Estimates, from a fitted model

Table. ML-estimated thermal conductivity [W/m·K].
KTe2Bi | 0.78
La2Mn2O7 | 3.43
Bi2In2La6O27Sn6 | 1.60
Zr0.89Ti0.11CoSb | 11.7
ScN0.8439Br0.0261O0.1 (Fm-3m) | 13.5
RbNaTe | 1.08
TiSbRu | 11.7
AgK3Te2 | 1.09